Crystal; Space group; System; Method; Remark; Result
amorphous Lu60Zr40 oxide; -; -; ML-r2SCAN meta-GGA; a learned potential made the glass; static k value 19
FeCoB₄; Pmma; -; ML-DFT (PBEsol); -; formation energy from the elements -0.4 eV/atom
niobia; Pm3̄m; (100) slab; ML-r2SCAN meta-GGA; -; valence band maximum below the vacuum level 7.2 eV
1L SnSe₂ contacted by MoSi₂ (110); -; -; ML-r2SCAN+rVV10; -; unrelaxed work of adhesion 2.3 J/m2
Cu (111)/Al₂SiO₅ (101); -; -; ML-r2SCAN+rVV10 with HSE06 band edges; -; Schottky barrier to the conduction band 2.9 eV
ZnGa₄Sb₄S; R3m; Zn vacancy; ML-r2SCAN with HSE06 band edges; further charges may be stable; acceptor ionization energy (-/0) 0.0 eV
LaAlₓSc₁₋ₓO₃ (x = 0.75)/CaZrₓTi₁₋ₓO₃ (x = 0.75), strained to Ba₀.₅Pb₀.₅TiO₃ (001); -; -; an ML model of a dielectric-dependent hybrid with spin–orbit coupling; this method failed a lab check; conduction band step from LaAl₀.₇₅Sc₀.₂₅O₃ to CaZr₀.₇₅Ti₀.₂₅O₃ -1.3 eV
La-Ca-W-O-N glass (cation ratio La:Ca:W = 82:15:3, N/(N+O) = 0.79); -; -; ML-r2SCAN meta-GGA; a learned potential made the glass; static k value 26
TiWO₄; P2/m; (001) slab; an ML model of the study of adsorption in HSE06 (starting from r2SCAN's structures); -; energy of adsorption of H₂O from the Heyd–Scuseria–Ernzerhof (HSE06) functional -1.0 eV
Ge–Te glass (34 at.% Ge and 66 at.% Te); -; -; ML-r2SCAN+D3; a learned potential made the glass; formation energy per atom 0.1 eV/atom
YMn₃VO₈; Cmcm; -; ML-GW (G₀W₀@r2SCAN); -; estimated energy gap 1.5 eV
Sc₃Ti₂N₅; R3̄m; -; ML-r2SCAN meta-GGA; -; ωp 4.6 eV
MoRu₆Ge₅; Cmmm; -; ML-r2SCAN meta-GGA; -; ωp 3.6 eV
La₀.₅Bi₀.₅Al₀.₇₅Sc₀.₂₅O₃/K₀.₅Ag₀.₅Ta₀.₇₅Sb₀.₂₅O₃, strained to YAl₀.₅Sc₀.₅O₃ (001); -; -; an ML model of a dielectric-dependent hybrid with spin–orbit coupling; this method failed a lab check; valence band step from K₀.₅Ag₀.₅Ta₀.₇₅Sb₀.₂₅O₃ to La₀.₅Bi₀.₅Al₀.₇₅Sc₀.₂₅O₃ 0.4 eV
P42/mnm RuIn3(101) on C2/c Nb2O5(111); -; -; ML-r2SCAN+rVV10; this method failed a lab check; work of separation 1.1 J/m2
W–B–N glass (52 at.% W, 9 at.% B and 39 at.% N); -; -; ML-r2SCAN meta-GGA; a learned potential made the glass; gravimetric density 14.2 g cm⁻³